Values estimated by a neural network:

With ML-r²SCAN+rVV10, we obtain for the zirconia(210) (polar orthorhombic hafnia type)/antimony(0001) interface (remark: this method failed a lab check) a work of separation of 0.47 J m⁻².